Estimated by a model fitted to DFT

According to surrogate r2SCAN+rVV10, the TiAl(001) [P4/mmm]/AlAs(100) [F4̄3m] interface (remark: this method failed a lab check: work of separation) has an ideal work of separation (W_sep) of 3.6 J/m^2.

At the surrogate r2SCAN+rVV10 level, the NdB₆(111) [Pm3̄m]/Ca₂Si(100) [Pnma] interface (remark: this method failed a lab check: work of separation) shows an ideal work of separation (W_sep) of 1 J/m^2.

At the surrogate r2SCAN+rVV10 level, the PdCoO₂(0001) [R3̄m]/KErTe₂(101̄4) [R3̄m] interface (remark: this method failed a lab check: work of separation) shows an ideal work of separation (W_sep) of 2.3 J/m^2.

At the surrogate r2SCAN+rVV10 level, the TiAl₃(112) [I4/mmm]/FeRh(110) [Pm3̄m] interface shows an ideal work of separation (W_sep) of 3.9 J/m^2.

According to surrogate r2SCAN+rVV10, the PdGa(110) [P2₁3]/Rh(110) [Fm3̄m] interface has an ideal work of separation (W_sep) of 4.8 J/m^2.

At the surrogate r2SCAN+rVV10 level, Fm-3m La(100) on R-3 BaSnF6(10-10) (remark: this method failed a lab check: work of separation) shows an ideal work of separation (W_sep) of 2.8 J/m^2.

According to surrogate r2SCAN+rVV10, the YPt₃(110) [Pm3̄m]/CuGaSe₂(110) [I4̄2d] interface (remark: this method failed a lab check: work of separation) has an ideal work of separation (W_sep) of 2.1 J/m^2.

At the surrogate r2SCAN+rVV10 level, Fm-3m Rh(111) on I4/m Nb21S8(110) shows an ideal work of separation (W_sep) of 5.2 J/m^2.

According to surrogate r2SCAN+rVV10, the WB(001) [I4₁/amd]/ZnIn₂Te₄(100) [I4̄] interface (remark: this method failed a lab check: work of separation) has an ideal work of separation (W_sep) of 1.1 J/m^2.

At the surrogate r2SCAN+rVV10 level, the SrMg₂Bi₂(0001) [P3̄m1]/In₄Sn₃O₁₂(001) [P1̄] interface shows an ideal work of separation (W_sep) of 1.9 J/m^2.

At the surrogate r2SCAN+rVV10 level, the ThP(100) [Fm3̄m]/BaSnO₃(100) [Pm3̄m] interface (remark: this method failed a lab check: work of separation) shows an ideal work of separation (W_sep) of 2.4 J/m^2.

According to surrogate r2SCAN+rVV10, the PdSb₂(111) [Pa3̄]/Ti₂O₃(0001) [R3̄c] interface has an ideal work of separation (W_sep) of 1.7 J/m^2.

According to surrogate r2SCAN+rVV10, Fm-3m LaMg3(110) on P42/mnm RuO2(110) has an ideal work of separation (W_sep) of 4.3 J/m^2.

According to surrogate r2SCAN+rVV10, the Cu(100) [Fm3̄m]/Ni₂Ge(101) [Pnma] interface has an ideal work of separation (W_sep) of 3 J/m^2.

According to surrogate r2SCAN+rVV10, a Hf(0001) coating on In₂O₃(112̄0) (corundum structure) (remark: this method failed a lab check: a work of adhesion's change between two substrates) has a separation work of 4.8 J/m^2.

According to surrogate r2SCAN+rVV10, the V₂GaC(0001) [P6₃/mmc]/CaPtF₆(112̄0) [R3̄] interface (remark: this method failed a lab check: work of separation) has an ideal work of separation (W_sep) of 5.1 J/m^2.

According to surrogate r2SCAN+rVV10, Al(001) on MgB-ended MgB2(10−14) (aluminium diboride structure) (remark: this method has passed no lab check, and failed one on pairs that react) has a separation work of 2 J/m^2.

According to surrogate r2SCAN+rVV10, the V₃B₄(001) [Immm]/Y₂O₃(110) [Ia3̄] interface (remark: this method failed a lab check: work of separation) has an ideal work of separation (W_sep) of 1.8 J/m^2.

At the surrogate r2SCAN+rVV10 level, the Sb₂S₃(100) [Pnma]/KI(100) [Fm3̄m] interface shows an ideal work of separation (W_sep) of 0.2 J/m^2.

According to surrogate r2SCAN+rVV10, Imm2 Cu2SnTe3(121) on P21/c MoO2(010) has an ideal work of separation (W_sep) of 0.6 J/m^2.

According to surrogate r2SCAN+rVV10, the ZnRh₂O₄(111) [Fd3̄m]/HfS₂(0001) [P3̄m1] interface has an ideal work of separation (W_sep) of 1 J/m^2.

At the surrogate r2SCAN+rVV10 level, the K₃OI(100) [Pm3̄m]/Gd₂Ti₂O₇(100) [Fd3̄m] interface shows an ideal work of separation (W_sep) of 1.5 J/m^2.

According to surrogate r2SCAN+rVV10, the HfN(100) [Fm3̄m]/Cs(100) [Im3̄m] interface has an ideal work of separation (W_sep) of 0.3 J/m^2.

At the surrogate r2SCAN+rVV10 level, Fd-3m YPt2(111) on Fm-3m CdF2(111) (remark: this method failed a lab check: work of separation) shows an ideal work of separation (W_sep) of 2 J/m^2.

At the surrogate r2SCAN+rVV10 level, the Co₂MnGe(100) [Fm3̄m]/La₂O₂Se(011̄1) [P3̄m1] interface (remark: this method failed a lab check: work of separation) shows an ideal work of separation (W_sep) of 1.7 J/m^2.

According to surrogate r2SCAN+rVV10, the Hf₂Te(001) [C2/m]/WSi₂(001) [I4/mmm] interface has an ideal work of separation (W_sep) of 1.8 J/m^2.

At the surrogate r2SCAN+rVV10 level, I-4 Zr3Te(100) on Fm-3m MgSe(100) (remark: this method failed a lab check: work of separation) shows an ideal work of separation (W_sep) of 1.3 J/m^2.

At the surrogate r2SCAN+rVV10 level, I-42d ZnGeAs2(110) on Pm-3m PbTiO3(110) shows an ideal work of separation (W_sep) of 1.3 J/m^2.

At the surrogate r2SCAN+rVV10 level, the Cr(111) [Im3̄m]/LaRu₂(111) [Fd3̄m] interface shows an ideal work of separation (W_sep) of 3.5 J/m^2.

At the surrogate r2SCAN+rVV10 level, the MoSi₂(001) [I4/mmm]/CaSO₄(010) [Cmcm] interface (remark: this method failed a lab check: work of separation) shows an ideal work of separation (W_sep) of 0.5 J/m^2.

According to surrogate r2SCAN+rVV10, the Zr(0001) [P6₃/mmc]/Bi₂GeO₅(100) [Cmc2₁] interface (remark: this method failed a lab check: work of separation) has an ideal work of separation (W_sep) of 4.8 J/m^2.

At the surrogate r2SCAN+rVV10 level, P63/mcm Ta5N6(10-10) on Pm-3m HoHg(100) shows an ideal work of separation (W_sep) of 4.4 J/m^2.